Machine-learning estimates, not calculations

Within ML-r2SCAN+rVV10, Mo3Si(110) (Pm-3n)/Na(100) (Im-3m) is found to have a work of separation of 1.6 J/m².
PdCoO2(0001) (R-3m)/Mo2B(101) (I4/mcm) was studied in ML-r2SCAN+rVV10, where its work of separation equals 5.2 J/m².